Estimates for ideal, clean interfaces

Fd-3m YNi2(110) on P63mc AlN(11-20) by ML-r²SCAN+rVV10 (remark: this method failed a lab check: work of separation) -> work of separation 2.3 J/m²
I4/mmm SrGa4(112) on R-3m KNdS2(10-14) by ML-r²SCAN+rVV10 (remark: this method failed a lab check: work of separation) -> work of separation 0.8 J/m²
W (110)/N-terminated ε-Fe2N-structured Ta₂N (11−21) by ML-r²SCAN+rVV10 (remark: this method has passed no lab check, and failed one on pairs that react) -> work of separation 3.9 J/m²
Nb₃Pt (100)/LaRh₂ (100) junction by ML-r²SCAN+rVV10 -> work of separation 4.6 J/m²
Li (110)/ZrO₂ (210) (polar orthorhombic hafnia type) by ML-r²SCAN+rVV10 (remark: this method failed a lab check: a work of adhesion's change between two substrates) -> work of separation 1.5 J/m²
NbGa₃ (101)/Cu₂MgSiS₄ (010) junction by ML-r²SCAN+rVV10 (remark: this method failed a lab check: work of separation) -> work of separation 1.1 J/m²
Ni (100)/hexagonal CdS (10-10) junction by ML-r²SCAN+rVV10 (remark: this method failed a lab check: work of separation) -> work of separation 1.8 J/m²
I41/amd Mo2N(001) on P63/mmc ZrNi3(10-10) by ML-r²SCAN+rVV10 -> work of separation 3.8 J/m²
Pm-3n Nb3Au(100) on P-62m TaN(10-11) by ML-r²SCAN+rVV10 -> work of separation 4 J/m²
Pm-3m KZnF3(110) on F-43m GaP(110) by ML-r²SCAN+rVV10 -> work of separation 0.9 J/m²
Nb₃Sn (110)/TiB₂ (0001) junction by ML-r²SCAN+rVV10 -> work of separation 6.5 J/m²
PtSb (10-10)/CaCd₂P₂ (10-11) junction by ML-r²SCAN+rVV10 (remark: this method failed a lab check: work of separation) -> work of separation 0.8 J/m²
MoSi₂ (110)/Sc₅Si₃ (0001) junction by ML-r²SCAN+rVV10 -> work of separation 3 J/m²
Pm-3m YZn(111) on I-4 Ni3P(110) by ML-r²SCAN+rVV10 -> work of separation 2.9 J/m²
Ir(111) on TaB(111) (CrB structure) by ML-r²SCAN+rVV10 (remark: this method has passed no lab check, and failed one on pairs that react) -> work of separation 5.2 J/m²
HfGe₂ (001)/Sb (0001) junction by ML-r²SCAN+rVV10 -> work of separation 0.7 J/m²
I4/mcm TlInSe2(100) on P63/mmc SrAgP(10-10) by ML-r²SCAN+rVV10 -> work of separation 0.7 J/m²
Fm-3m Fe3Si(100) on P-3m1 AgScSe2(10-12) by ML-r²SCAN+rVV10 (remark: this method failed a lab check: work of separation) -> work of separation 2 J/m²
MnPt (110)/Er (10-10) junction by ML-r²SCAN+rVV10 -> work of separation 3.5 J/m²
P6/mmm NbB2(10-11) on P4/nmm BaHI(001) by ML-r²SCAN+rVV10 (remark: this method failed a lab check: work of separation) -> work of separation 0.4 J/m²
cubic La₂O₃ (110)/Cu₃NbSe₄ (110) junction by ML-r²SCAN+rVV10 -> work of separation 1 J/m²
CaCN₂ (11-20)/MgCl₂ (0001) junction by ML-r²SCAN+rVV10 -> work of separation 0.3 J/m²
Fm-3m Rh2P(110) on Cmce CoGe2(201) by ML-r²SCAN+rVV10 -> work of separation 2.9 J/m²
tetragonal MoO₂ (101)/IrGe (011) junction by ML-r²SCAN+rVV10 -> work of separation 1.6 J/m²